Surrogate-model predictions for real and hypothetical materials (not first-principles results)

Q: What does ML-r2SCAN meta-GGA give for the InGaP$_{2}$ (110)–CuS$_{2}$ interface?
A: The interfacial energy per unit area (γ$_{int}$) is -0.1 J/m2.

Q: What does ML-r2SCAN meta-GGA give for the Si (001)–ScNi$_{2}$ interface?
A: The interfacial energy per unit area (γ$_{int}$) is -0.2 J/m2.

Task: estimate the ML-r2SCAN meta-GGA result for the AlGaN$_{2}$ (000-1)–LaS interface.
Answer: interfacial energy per unit area (γ$_{int}$) 1.3 J/m2

Q: What does ML-r2SCAN meta-GGA give for the AlGaAs$_{2}$ (110)–PtCoO$_{2}$ interface?
A: The interfacial energy per unit area (γ$_{int}$) is -2.9 J/m2.

Task: estimate the ML-r2SCAN meta-GGA result for the H-terminated diamond (111)–Mg$_{2}$Y interface.
Answer: interfacial energy per unit area (γ$_{int}$) -0.1 J/m2

Q: What does ML-r2SCAN meta-GGA give for Er3Si5 on CdSe(10-10)?
A: The interfacial energy per unit area (γ$_{int}$) is -0.7 J/m2.

Task: estimate the ML-r2SCAN meta-GGA result for the c-BN (110)–TaSi$_{2}$ interface.
Answer: interfacial energy per unit area (γ$_{int}$) 4.0 J/m2

Q: What does ML-r2SCAN meta-GGA give for the GaSb (001)–Zn interface?
A: The interfacial energy per unit area (γ$_{int}$) is 0.6 J/m2.